Estimates, from a fitted model

Each compound, then its ML-estimated electron effective mass m_e* [m_e]
P63mc GeC: 0.363
Al0.6In0.4Sb: 0.092
BaSi2S5: 1.19
ZnBi2S4: 0.362
Zn0.9367Sr0.0493Te0.755Sb0.259: 0.178
Si0.94Ga0.06: 0.354
YMgGaO4: 0.398
Lu(ScTe2)3: 0.55
Y1.1Ti0.027Cd1.45Sn0.423O4: 0.355
CdRh2Se4: 0.223
Al6Zn5Hg3Te4Se13: 0.173
NaPr3Br10: 1.74
GaAg3Te3: 0.181
Cs4KCo2Cl9: 25.8
Al3Co2As2P3: 0.69
K6CdGa2Se7: 0.284